Tl3Cd2NiF9 in P-3m1 by ML-r²SCAN+U and HSE06 => electronic zero-frequency reflectivity R(0) 0.074